Machine-learning estimates, not calculations

1. θ-Al2O3, complex of Mg occupying one Al site and a single F interstitial at nearest-neighbour separation: ML-predicted HSE06 (remark: shallow levels aren't counted) -1/-2 charge-state transition energy above the VBM 2.23 eV
2. o-HfO2 (space group Pca21), nearest-neighbour pair of the Mn-on-Hf substitution and substitutional Sr on the Hf site: ML-HSE06 (remark: shallow levels aren't counted) -2/-3 charge-state transition energy above the VBM 2.49 eV
3. cubic CaF2, Mo on the Ca sublattice with an extra K atom between lattice sites as its nearest neighbour: ML-HSE06 (remark: shallow levels aren't counted) thermodynamic charge transition level (+1/0) from the valence band 7.55 eV
4. hafnon, HfSiO4, Te replacing an O atom beside Ga replacing a Hf atom: surrogate HSE06 (remark: shallow levels aren't counted) transition level above valence band (-1/-3) 6.48 eV
5. B4 ZnO, complex of substitutional As on the O sublattice and a Mn interstitial: ML-estimated HSE06 (remark: shallow levels aren't counted) ε(+1/0) referenced to the valence band edge 2.22 eV
6. alpha-SnO (space group P4/nmm), Na atom occupying a Sn site beside Ga substituting for O: ML-estimated HSE06 (remark: shallow levels aren't counted) position of the +3/+2 level above the VBM 0.3 eV
7. bulk 2H-WS2, Ge on W's site next to a vacancy of W: estimated HSE06 (remark: shallow levels aren't counted) transition level above valence band (0/-1) 0.2 eV
8. rutile SnO2, complex of Si substituting for Sn and a K atom at an interstitial site: surrogate HSE06 (remark: shallow levels aren't counted) ε(+2/+1) above the valence band maximum 0.22 eV
9. beta-Ga2O3 (space group C2/m), single O interstitial with a single As atom replacing Ga as its nearest neighbour: ML-estimated HSE06 (remark: shallow levels aren't counted) +2/0 thermodynamic level (from VBM) 2.07 eV
10. hexagonal GeO2, substitutional zirconium on the germanium sublattice paired with a germanium vacancy: ML-HSE06 (remark: shallow levels aren't counted) transition level above valence band (-2/-4) 4.87 eV
11. alpha-GaN, Ge at a Ga site paired with Ti replacing a Ga atom: ML-estimated HSE06 (remark: shallow levels aren't counted) thermodynamic +2/+1 level above the valence band 2.37 eV
12. zinc-blende AlAs, Si on Al's site next to Ti on Al's site: ML-predicted HSE06 (remark: shallow levels aren't counted) +1/0 level, VBM-referenced 1.59 eV
13. bulk 2H-MoS2, interstitial Cr next to interstitial O: estimated HSE06 (remark: shallow levels aren't counted) ε(+2/+1) − E_V 0.77 eV
14. diamond cubic Si (space group Fd-3m), Ag at a Si site paired with an O_i interstitial: ML-HSE06 (remark: shallow levels aren't counted) transition level above valence band (0/-1) 0.79 eV
15. hexagonal La2O3, vacancy of O next to interstitial K: surrogate HSE06 (remark: shallow levels aren't counted) transition level for -2/-3 relative to the VBM 5.31 eV
16. Hf0.5Zr0.5O2 in hafnia's polar orthorhombic form, with Hf and Zr in alternate (001) planes, nearest-neighbor pair of a vacant Hf site and substitutional N on the O sublattice: ML-HSE06 (remark: shallow levels aren't counted) thermodynamic -2/-3 level above the valence band 2.91 eV
17. wurtzite AlN, substitutional Si on the Al site with the K interstitial as its nearest neighbour: ML-HSE06 (remark: shallow levels aren't counted) position of the +2/0 level above the VBM 4.54 eV
18. zinc-blende ZnS, scandium substituting for zinc next to a titanium atom occupying a zinc site: ML-estimated HSE06 (remark: shallow levels aren't counted) ε(+2/+1) referenced to the valence band edge 1.63 eV
19. zinc-blende InP, nearest-neighbor pair of Y at an In site and substitutional Ta on the In sublattice: ML-HSE06 (remark: shallow levels aren't counted) (+2/+1) level measured from the valence band maximum 0.97 eV
20. β-Si3N4, nearest-neighbor pair of a Cr_i interstitial and La on the Si site: surrogate HSE06 (remark: shallow levels aren't counted) transition level above valence band (0/-1) 4.12 eV
21. crystalline InGaZnO4, with Ga and Zn ordered in rows, complex of the Ga_Zn substitutional defect and Ca substituting for Ga at nearest-neighbour separation: surrogate HSE06 (remark: shallow levels aren't counted) +1/0 ionization level above the VBM 0.19 eV
22. cubic diamond (C), Sn occupying one C site next to the Ca-on-C substitution: surrogate HSE06 (remark: shallow levels aren't counted) position of the +1/0 level above the VBM 0.95 eV
23. 4H-SiC, In on the Si sublattice directly beside the F interstitial: surrogate HSE06 (remark: shallow levels aren't counted) transition level for +1/0 relative to the VBM 0.08 eV
24. hexagonal BN, Fe-on-B substitution as a nearest neighbour of N occupying one B site: ML-HSE06 (remark: shallow levels aren't counted) (+1/0) level measured from the valence band maximum 1.89 eV